Learned estimates of DFT results for possibly hypothetical materials:

* HfSe3 [#11]: ML-vdW-DF3-opt2 ΔHf -1.03 eV atom⁻¹
* ZnNiF4 [#65]: ML-r2SCAN+U average electron effective mass 0.51 m₀
* interface of InAs with Al0.5Ga0.5As0.3125Sb0.6875 (substrate: InAs(001)): ML-HSE06 + spin-orbit coupling (remark: this method failed a lab check) CBO (Al0.5Ga0.5As0.3125Sb0.6875 relative to InAs) 1.10 eV
* Nb8SC4 [#12]: ML-r2SCAN electrical resistivity at 300 K 81 μΩ-cm
* Ni4Sn9Te3As16 [#143]: ML-r2SCAN bulk modulus K 57 GPa
* BBiO3 [#62], Bi antisite on the B site, at the chemical potential limit most favorable to the defect: ML-r2SCAN with HSE06 band edges (remark: further charges may be stable) formation energy with the Fermi level at midgap 1.60 eV
* Ti3Si(310) surface [#221]: ML-r2SCAN electron work function 3.84 eV
* Ti3Se4(10-10) (P6_3/m)/WO3(001) (P4/nmm) interface: ML-r2SCAN+rVV10 with HSE06 band edges (remark: this method failed a lab check) n-SBH -0.84 eV
* Mn2GeTe2Br2 [P-4m2]: ML-r2SCAN average electron effective mass 0.58 m₀
* Al3FeGe3Mo2 [#66]: ML-r2SCAN+rVV10 bulk modulus K 157 GPa
* Na(110) (Im-3m)/SnSe(010) (Cmcm) interface: ML-r2SCAN+rVV10 with HSE06 band edges (remark: this method failed a lab check) n-SBH -0.24 eV
* CaInCrSe4(103) surface [#74]: ML-r2SCAN+rVV10 ionisation energy 5.27 eV
* melt-quenched amorphous Si27.3La7.3O65.5: an ML model of a learned potential ρ 3.07 g/cc
* In2Si2Sn2O9 [#7]: ML-r2SCAN and HSE06 static k value 15.1
* AsP4 [Cmc21]: ML-HSEsol ε_inf 8.1
* melt-quenched amorphous silicon-antimony-sulfur (6 at.% Si, 34 at.% Sb and 60 at.% S): ML-r2SCAN+D3 (remark: a learned potential made the glass) formation energy per atom (ΔEf) -0.29 eV atom⁻¹